Estimated by a model fitted to DFT

surrogate HSE06 gives W on Hf's site next to interstitial Li in monoclinic HfO2 in P21/c a pair binding energy (energy released on pairing) for (W_Hf–Li_i)³⁺ formed from W_Hf²⁺ + Li_i¹⁺ of -0.2 eV.